| Crystal | Space group | Theory | Vibrational free energy (50 K) [meV/atom] |
|---|---|---|---|
| Y₃HfFe₁₀As₃₇Ir₃ | I4/mcm | ML-DFT (r2SCAN) | 34.1 |
| SrCu₂Li₄ | Fddd | ML-DFT (r2SCAN) | 36.6 |
| Ba₄La₂S₇ | Cmce | ML-r2SCAN+U | 26.1 |
| MnSnF6 | R-3 | ML-r2SCAN+U | 50.1 |